These calculated values have been blurred a little, so none is exact.

Modelling Ge on Al's site next to interstitial O in alpha-Al2O3 (R-3c) with approximate DFT-HSE06, one finds that the metastable triple acceptor level (2-/3-) below Ec is 1.62 eV.
Method: approximate DFT-HSE06; property: metastable transition level (4+/3+) below Ec; structure: substitutional carbon on the oxygen site paired with substitutional nitrogen on the oxygen site in m-HfO₂ (remark: a level of C_O–N_O may be missing); value: about 4.5 eV.
With exchange and correlation described by approximate DFT-HSE06, the metastable triple donor level (3+/2+) below Ec for substitutional niobium on the titanium site paired with a vacant oxygen site in rutile TiO₂ (P4₂/mnm) (remark: sensitive to the host's soft mode; Nb_Ti–v_O(+3) may not be converged) is 0.05 eV.
Approximate DFT-HSE06 predicts the metastable double donor level (2+/+) below Ec for substitutional fluorine on the oxygen site paired with substitutional nitrogen on the oxygen site in alpha-quartz GeO₂ (P3₁21) (remark: F_O–N_O(+1) has rearranged away from the named sites) to be about 4.8 eV.
If approximate DFT-HSE06 is used for substitutional silicon on the aluminum site paired with substitutional zinc on the aluminum site in α-Al₂O₃ (R3̄c) (remark: some electrons of Si_Al–Zn_Al(-4) may be the host's own; Si_Al–Zn_Al(-4) may not be converged), the resulting metastable transition level (3-/4-) below Ec is about 0.25 eV.
The entry for substitutional carbon on the oxygen site paired with substitutional chlorine on the oxygen site in beta-Ga₂O₃ records the approximate DFT-HSE06 metastable transition level (4+/3+) below Ec as about 2.11 eV.
For substitutional yttrium on the lanthanum site paired with a vacant oxygen site in hexagonal La₂O₃, approximate DFT-HSE06 gives the metastable acceptor level (0/-) below Ec as 0.53 eV.
In the approximate DFT-HSE06 description of C on O's site next to interstitial H in monoclinic HfO2 (P21/c), the metastable triple donor level (3+/2+) below Ec is about 2.5 eV.
Entry for substitutional carbon on the oxygen site paired with substitutional scandium on the zirconium site in m-ZrO₂: approximate DFT-HSE06 metastable acceptor level (0/-) below Ec = about 2.31 eV.
Note on Sb on Si's site next to interstitial H in zinc-blende SiGe (F-43m, an ordered alloy) (remark: Sb_Si–H_i can rearrange into a lower defect): metastable double donor level (2+/+) below Ec with approximate DFT-HSE06 is about 0.68 eV.
If approximate DFT-HSE06 is used for substitutional barium on the hafnium site paired with substitutional calcium on the hafnium site in monoclinic HfO₂ (P2₁/c) (remark: the host may rearrange around Ba_Hf–Ca_Hf(0)), the resulting metastable acceptor level (0/-) below Ec is 3.45 eV.
